{"compound": "TiS2/ML PbI2 contact", "method": "ML-r2SCAN+rVV10 with HSE06 band edges", "remark": "this method failed a lab check", "electron Schottky barrier [eV]": 1.69}
{"compound": "Ag (100)/ML Bi2Se3 contact", "method": "ML-r2SCAN+rVV10 with HSE06 band edges", "remark": "this method failed a lab check", "electron Schottky barrier [eV]": -0.89}
{"compound": "monolayer arsenene on Pb(100)", "method": "ML-r2SCAN+rVV10 with HSE06 band edges", "remark": "this method failed a lab check", "electron Schottky barrier [eV]": 0.62}
{"compound": "graphite/ML α-In2Se3 (octahedral In down) contact", "method": "ML-r2SCAN+rVV10 with HSE06 band edges", "remark": "this method failed a lab check", "electron Schottky barrier [eV]": -0.17}